Surrogate-model predictions

When Ca on Hf's site next to Ca on Hf's site in monoclinic HfO2 is calculated with ML-HSE06 (remark: shallow levels aren't counted), the transition level above valence band (-2/-4) is 2.04 eV.